| formula | space group | functional | remark | highest optical phonon frequency at Γ [cm^-1] |
|---|---|---|---|---|
| Ba₂Ti₇O₁₆ | R3̄, no. 148 | ML-HSE06 | without LO-TO splitting | 825 |
| K₂PtH₄ | P4/mmm, no. 123 | ML-HSE06 | without LO-TO splitting | 2077 |
| BiTiO₃Br | C2/m, no. 12 | ML-r2SCAN | without LO-TO splitting | 747 |
| InCrRhO₆ | P4₂nm, no. 102 | ML-r2SCAN | without LO-TO splitting | 727 |
| Cs₁₆Si₇SnSb₁₆ | P3, no. 143 | ML-r2SCAN+rVV10 | without LO-TO splitting | 445 |
| Cs3Sn2US6 | C2/m | ML-r2SCAN+rVV10 | without LO-TO splitting | 303 |
| Ag₂ZnSnTe₂Se₂ | C2, no. 5 | ML-r2SCAN+rVV10 | without LO-TO splitting | 218 |
| ordered Ba₀.₈Ca₀.₂F₂ | I4/m, no. 87 | ML-r2SCAN | without LO-TO splitting | 327 |
| KDySe2 | R-3m | ML-r2SCAN+rVV10 | without LO-TO splitting | 186 |
| Na₃YbP₂O₈ | P3̄m1, no. 164 | ML-r2SCAN | without LO-TO splitting | 1168 |
| BaMg₃O₄ | Pm3̄m, no. 221 | ML-r2SCAN | without LO-TO splitting | 545 |
| ZrCo₂Si₂ | I4/mmm, no. 139 | ML-r2SCAN | without LO-TO splitting | 502 |
| Ca₃Ti₄Sn₃Pd₃O₂₀ | P1̄, no. 2 | ML-r2SCAN | without LO-TO splitting | 767 |
| GaSnPO₆ | P312, no. 149 | ML-r2SCAN | without LO-TO splitting | 848 |
| Li₃CuF₆ | Ia3̄, no. 206 | ML-r2SCAN+U | without LO-TO splitting | 561 |
| LuZrNbO₆ | P2₁2₁2₁, no. 19 | ML-HSE06 | without LO-TO splitting | 828 |
| lanthanum vanadate (LaVO₄) | C2/m, no. 12 | ML-r2SCAN+U | without LO-TO splitting | 947 |
| Na₄Sn₂Si₃O₁₂ | R3̄c, no. 167 | ML-r2SCAN | without LO-TO splitting | 1081 |
| Li₃Ac₂YTe₃O₁₅ | C2/m, no. 12 | ML-HSEsol | without LO-TO splitting | 795 |
| K₂NaScP₂ | Ibam, no. 72 | ML-HSE06 | without LO-TO splitting | 352 |
| YSnF₇ | P2₁, no. 4 | ML-r2SCAN | without LO-TO splitting | 640 |
| CsTiCrF₆ | Imma, no. 74 | ML-r2SCAN+U | without LO-TO splitting | 577 |
| YInV2O8 | I-4m2 | ML-r2SCAN | without LO-TO splitting | 932 |
| YbMg₂ | Pbca, no. 61 | ML-r2SCAN+rVV10 | without LO-TO splitting | 270 |